# Output of a DFT surrogate

ML-r²SCAN run on Sc2W3Ge4 (P21/c) finished: bare plasma frequency ωpl = 2.07 eV
ML-r²SCAN run on CaY2Au6 (P6/mmm) finished: bare plasma frequency ωpl = 5.15 eV
ML-r2SCAN, from the Fermi surface run on hexagonal ordered Ga₀.₇₅Al₀.₂₅ (P6₃/mmc, No. 194) finished: average plasma frequency = 9.91 eV
ML-r2SCAN+rVV10 run on rhombohedral Ba16 Mn9 Pd3 Tb8 (R3̄m, No. 166) finished: bare plasma frequency ωpl = 1.28 eV
ML-r²SCAN run on tetragonal Sn5 V11 (P4̄m2, No. 115) finished: bare plasma frequency ωpl = 1.30 eV
ML-r²SCAN run on orthorhombic Al1 In5 Rh6 (Immm, No. 71) finished: bare plasma frequency ωpl = 4.74 eV
ML-r²SCAN run on tetragonal Au3 Ni6 Pt3 Sr1 (P4/mmm, No. 123) finished: bare plasma frequency ωpl = 3.99 eV
ML-r²SCAN run on tetragonal Ga2 Zr3 (P4/mbm, No. 127) finished: bare plasma frequency ωpl = 3.14 eV
ML-r²SCAN run on trigonal Al1 Ga3 Pd1 Pt3 (P3m1, No. 156) finished: bare plasma frequency ωpl = 5.79 eV
ML-r²SCAN run on tetragonal Fe6 Pd6 Sb1 V1 (P4/mmm, No. 123) finished: bare plasma frequency ωpl = 4.09 eV
ML-r²SCAN run on Zn3Co2NbO9 (P-3m1) finished: bare plasma frequency ωpl = 1.11 eV
ML-r²SCAN run on rhombohedral Ca1 Nb1 Si3 Sr1 (R3, No. 146) finished: bare plasma frequency ωpl = 1.92 eV
ML-r2SCAN+rVV10 run on monoclinic Ba3 Bi2 Cd2 Sb2 (C2/m, No. 12) finished: bare plasma frequency ωpl = 1.26 eV
ML-r²SCAN run on InZn6Sn2 (C2/m) finished: bare plasma frequency ωpl = 7.21 eV
ML-r²SCAN run on Cu5ZnGe (C2/c) finished: bare plasma frequency ωpl = 6.23 eV
ML-r²SCAN run on rhombohedral Cd2 Co3 Se2 (R3̄m, No. 166) finished: bare plasma frequency ωpl = 2.20 eV
ML-r2SCAN+rVV10 run on hexagonal Ag2 Br6 Rh1 (P6/mmm, No. 191) finished: bare plasma frequency ωpl = 1.70 eV
ML-r²SCAN run on rhombohedral Ga1 Ni1 Sn1 (R3̄m, No. 166) finished: bare plasma frequency ωpl = 6.96 eV
ML-r2SCAN+rVV10 run on monoclinic Ir1 Sr6 Zn1 (C2/m, No. 12) finished: bare plasma frequency ωpl = 2.34 eV
ML-r²SCAN run on Sr5Ca7 (Pmm2) finished: bare plasma frequency ωpl = 2.49 eV
ML-r²SCAN run on trigonal Fe2 P2 Th1 (P3₂21, No. 154) finished: bare plasma frequency ωpl = 1.10 eV
ML-r2SCAN+rVV10 run on orthorhombic Bi6 Ir2 Se5 Zr2 (Ima2, No. 46) finished: bare plasma frequency ωpl = 1.92 eV
ML-r²SCAN run on TiIr3Ga2 (P4/mmm) finished: bare plasma frequency ωpl = 5.17 eV
ML-r2SCAN+rVV10, from the Fermi surface run on cubic Ba2 Hg1 O6 Sb1 (Fm3̄m, No. 225) finished: average plasma frequency = 2.81 eV